Surrogate-model predictions

We ran estimated HSE06 on Fe on Sn's site next to interstitial O in alpha-SnO (P4/nmm) (remark: shallow levels aren't counted) and found that its acceptor ionization energy (0/−1) is 0.53 eV. When Se on N's site next to Ta on Al's site in wurtzite AlN (P63mc) is calculated with estimated HSE06 (remark: shallow levels aren't counted), the (+1/0) level relative to the valence band maximum is 4.72 eV. We ran surrogate HSE06 on O-site Se neighboring Zn-site Sr in wurtzite zinc oxide (remark: shallow levels aren't counted) and found that its (+3/+2) level relative to the valence band maximum is 0.18 eV. We ran estimated HSE06 on C-site Bi neighboring Si-site Ti in 4H-silicon carbide (remark: shallow levels aren't counted) and found that its (+2/+1) level relative to the valence band maximum is 0.32 eV. We ran ML-HSE06 on La on Si's site next to interstitial vanadium (V, which isn't a vacancy) in HfSiO4 (I41/amd) (remark: shallow levels aren't counted) and found that its (+2/+1) level relative to the valence band maximum is 2.93 eV. When B-site Ta neighboring B-site W in hexagonal boron nitride is calculated with ML-predicted HSE06 (remark: shallow levels aren't counted), the (+1/0) level relative to the valence band maximum is 3.51 eV. When Sb on Zn's site next to a vacancy of Zn in ZnTe (F-43m) is calculated with ML-estimated HSE06 (remark: shallow levels aren't counted), the (+1/0) level relative to the valence band maximum is 0.12 eV. We ran ML-predicted HSE06 on N-site O neighboring Na at an interstitial site in wurtzite gallium nitride (P6₃mc) (remark: shallow levels aren't counted) and found that its (+2/0) level relative to the valence band maximum is 3.04 eV. When O-site Si neighboring Al-site Sr in α-aluminum oxide is calculated with ML-HSE06 (remark: shallow levels aren't counted), the (+5/+3) level relative to the valence band maximum is 2.23 eV. We ran ML-estimated HSE06 on Cr at an interstitial site neighboring Fe at an interstitial site in sinoite (disilicon dinitride oxide) (remark: shallow levels aren't counted) and found that its (+2/+1) level relative to the valence band maximum is 2.32 eV. When O-site Te neighboring Li at an interstitial site in alpha-quartz silica (P3₂21) is calculated with ML-predicted HSE06 (remark: shallow levels aren't counted), the (+1/−1) level relative to the valence band maximum is 6.05 eV. When Ti-site Mg neighboring Mn at an interstitial site in tetragonal STO (I4/mcm) is calculated with ML-predicted HSE06 (remark: shallow levels aren't counted), the (+4/+2) level relative to the valence band maximum is 0.49 eV.